Machine-learning estimates

Ti3SiSb in Imma by ML-r2SCAN meta-GGA → incompressibility 127 GPa
Zr2CrSe4 in C2/m by ML-HSE06 hybrid DFT → predicted Eg 0.00 eV
V5Ir3 in P4/mmm by ML-r2SCAN meta-GGA → enthalpy of formation -0.46 eV atom⁻¹
P-3m1 Sb2Te(0001) on I4mm BaSrTi2O6(100) [perovskite (110)] by ML-r2SCAN+rVV10 with HSE06 band edges (remark: this method failed a lab check) → φBn 0.56 eV
Tc3Rh/amorphous HfO2 interface by ML-r2SCAN meta-GGA (remark: a learned potential made the glass) → ideal work of separation with unrelaxed surfaces 2.33 J m⁻²
GaTi2SbO8 in P2/c, (21-1) surface by ML-r2SCAN meta-GGA → surface energy γ 1.17 J m⁻²
Pb5CTi4O15 in Cmm2 by ML-HSE06 hybrid DFT → predicted Eg 3.16 eV
amorphous Nd0.7Zr0.3O1.65/GaN interface by ML-r2SCAN with hybrid band edges (remark: a learned potential made the glass; this method failed a lab check; 4f levels left out) → conduction band discontinuity (insulator relative to the semiconductor) 1.55 eV
orthorhombic AgCuS(110)/rhombohedral LiTaO3(11-20) interface by ML-r2SCAN+rVV10 (remark: this method failed a lab check) → work of separation (WoS) 0.71 J m⁻²
Al4Sr15N14 in P2 by ML-r2SCAN meta-GGA → predicted Eg 0.96 eV
a-As42Ge12S34Se12 by ML-r2SCAN+D3 (remark: a learned potential made the glass) → E_form -0.07 eV atom⁻¹
SrCuS2O8 in P-1 by ML-r2SCAN meta-GGA → effective mass of electrons 28 m_e
a-SiGaYOxNy (Si:Ga:Y = 61:28:11, O:N = 78:22) by ML-r2SCAN+rVV10 (remark: a learned potential made the glass) → modulus of elasticity 105 GPa
Ba0.5Pb0.5Hf0.75Sn0.25O3/Ca0.5Sr0.5ZrO3, pseudomorphic on Ba0.5Sr0.5HfO3(001) by an ML model of a dielectric-dependent hybrid + spin-orbit coupling (remark: this method failed a lab check) → valence-band edge of the first layer above that of the second layer 0.68 eV
SrF2(110)/CoAl(110) interface by ML-r2SCAN+rVV10 with HSE06 band edges → φBn 3.42 eV
Ag3SiO4 in P-43n by ML-r2SCAN meta-GGA → predicted Eg 0.00 eV
Ba11Ti2B2P6N6 in P-1 by ML-r2SCAN meta-GGA (remark: without LO-TO splitting) → highest optical phonon frequency at Γ 1452 cm-1
BaF2 in Pnma, Li on Ba's site by ML-HSE06 hybrid DFT (remark: further charges may be stable) → (0/1−) charge transition level above the VBM 1.22 eV
Sn2IrNiLa in P4/nmm by ML-r2SCAN meta-GGA → enthalpy of formation -0.66 eV atom⁻¹
Al4Au4Ca3 in P3 by ML-r2SCAN meta-GGA → unscreened plasma frequency 3.52 eV
crystalline Pt3Tc/amorphous SiO2 interface by ML-r2SCAN meta-GGA (remark: a learned potential made the glass) → ideal work of separation with unrelaxed surfaces 0.72 J m⁻²
a-Ge9S70Sb9Si12 by ML-r2SCAN+D3 (remark: a learned potential made the glass) → E_form -0.34 eV atom⁻¹
C8H9NO5S in P-1 by ML-r2SCAN+rVV10 → predicted Eg 3.11 eV
Nb7Ge3 in P63mc, (11-20) surface by ML-r2SCAN meta-GGA → surface energy γ 2.14 J m⁻²
Sr5As8 in C2/m by ML-HSE06 hybrid DFT → predicted Eg 1.25 eV
Pt4Ni8ScMg3 in P4/mmm by ML-r2SCAN meta-GGA → unscreened plasma frequency 4.16 eV
La5GeS4 in I4/mmm by ML-r2SCAN+rVV10 → unscreened plasma frequency 3.89 eV
VCu8Ba15O24 in C2, at T = 300 K by ML-r2SCAN+U → kL (no isotope scattering) 2.03 W/(m K)
Ga0.4375In0.5625As/InSb, pseudomorphic on InP(001) by ML-HSE06 + spin-orbit coupling (remark: this method failed a lab check) → conduction-band edge of the second layer above that of the first layer 0.42 eV
InScSe2O in Cc, at T = 300 K by ML-r2SCAN meta-GGA → kL (no isotope scattering) 3.5 W/(m K)
PtSc in Pnma by ML-r2SCAN meta-GGA → direction-averaged coefficient of linear thermal expansion (CLTE) at 300 K 10.3 ×10⁻⁶ K⁻¹
film of rutile-type IrO2(110) on hexagonal CrSi2(10-10) by ML-r2SCAN+rVV10 with HSE06 band edges (remark: this method failed a lab check) → φBn 1.21 eV